Learned estimates of DFT results for real and hypothetical materials:

With ML-r2SCAN+rVV10, we obtain for amorphous Ti63P25In12 oxide (remark: a learned potential made the glass) a density of 3.76 g/cm³.

Calculations on the (130) face of Cu2CaSiSe4 (C2) (from the bulk band edges) with ML-HSE06 yield an ionization energy of 5.47 eV.

Calculations on the (212) face of Mg3VBiPd7 (P42/mmc) with ML-r²SCAN yield a work function of 4.21 eV.

Calculations on the (101) surface of Cs6Hg5InTe18 (P-1) with ML-r2SCAN+rVV10 yield a surface energy of 0.25 J/m2.

Calculations on amorphous Fe73B22Ta5 with ML-r²SCAN (remark: a learned potential made the glass) yield a density of 8.13 g/cm³.

Calculations on a native S interstitial in TlCrSnS4 (Pm) with ML-HSE06 (remark: further charges may be stable) yield a transition level above valence band (+1/0) of 0.52 eV.

With ML-r²SCAN, we obtain for amorphous Mn79Y21 oxide (remark: a learned potential made the glass) a static dielectric constant of 13.3.

Calculations on Ir(111)/LaAlO3(11−20) with ML-r2SCAN+rVV10 with HSE06 band edges yield an electron barrier of 2.13 eV.

With ML-r2SCAN with HSE06 band edges, we obtain for F on Se's site in Ag7TaSe6 (Pc) (in the growth that favours it most) (remark: further charges may be stable) a formation energy with Fermi level in mid gap of 0.98 eV.

With ML-r²SCAN, we obtain for the (100) surface of GaAl7 (Fm-3m) a surface energy of 1.00 J/m2.

Calculations on the (010) face of KCo2O2Cl7 (C2/c) (from the bulk band edges) with ML-HSE06 yield an ionization energy of 7.92 eV.

Calculations on Sr3SbAs (Pmmn) (temperature: 300 K) with ML-r2SCAN+rVV10 yield an isotopically pure lattice thermal conductivity of 1.05 W/(m K).

With ML-r2SCAN with hybrid band edges, we obtain for ScS1.29N0.14/AlGaAs2 (remark: a learned potential made the glass; this method failed a lab check) an electron barrier of 0.51 eV.

Calculations on amorphous Al45Si31Hf24 oxynitride with 50% N with ML-r2SCAN with HSE06's shift (remark: a learned potential made the glass; this method failed a lab check) yield an estimated Tauc gap of 4.13 eV.

Calculations on the (20-21) surface of Er3CuAg3Si2 (P-62m) with ML-r²SCAN yield a work function of 3.77 eV.

With ML-HSE06, we obtain for Fe substituting for Ca in dicalcium silicide (Pnma) (remark: further charges may be stable) a transition level above valence band (+1/0) of 0.11 eV.

Calculations on the (10-1) face of Cu2B2Te3S (C2) with ML-r²SCAN yield a surface energy of 0.30 J/m2.

Calculations on Ti3Re2AlB4 (P63/mmc) with ML-r²SCAN yield a phonon-limited resistivity at 300 K of 36.7 μΩ cm.

Calculations on Na2TiF6 (P42/mnm) with ML-r2SCAN0 yield a static permittivity of 5.54.

With ML-r²SCAN, we obtain for Sr4Al2Ga3Ni6 (I4mm) an estimated band gap of 0.00 eV.

With ML-HSE06, we obtain for F on O's site in LiC2O2 (C2/m) (remark: further charges may be stable) a transition level above valence band (0/-1) of 2.46 eV.

With ML-r2SCAN+rVV10, we obtain for InGaSeS2 (Cmc21) (temperature: 300 K) an isotopically pure lattice thermal conductivity of 4.9 W/(m K).

Calculations on amorphous Zr70La30 oxynitride with 50% N with ML-r2SCAN+rVV10 (remark: a learned potential made the glass) yield a Young's modulus of 115 GPa.

With ML-r2SCAN+U and HSE06, we obtain for Tm2Fe(SO4)2 (P21/c) a static permittivity of 9.6.

Calculations on ScN(100) grown on CdTe(110) with ML-r2SCAN+rVV10 with HSE06 band edges yield a valence offset (film less substrate) of 0.20 eV.

With ML-PBE0, we obtain for Ba3SrY8F32 (P1) a static permittivity of 10.9.

With ML-r²SCAN, we obtain for a neutral O-site vacancy in Mg2NiSb2O8 (C2/c) (under oxygen-rich conditions) a defect formation energy of 3.58 eV.

Calculations on Ni6Zn (R-3) with ML-revTPSS yield an energy of formation of -0.05 eV/atom.

Calculations on largely disordered NbTa/ZrO2, interfacial oxygen 4.5 nm⁻² with ML-r²SCAN (remark: a learned potential made the glass; this method failed a lab check) yield an effective work function of 3.78 eV.

Calculations on Cs4CaF5 (I4/m) with ML-r²SCAN yield an estimated band gap of 0.00 eV.

With ML-r²SCAN, we obtain for PmRh3 (Pm-3m) a phonon-limited resistivity at 300 K of 17.4 μΩ cm.

With ML-r²SCAN, we obtain for Zr2Sc4Ge3Bi20Se6 (P-4m2) a plasma frequency of 4.11 eV.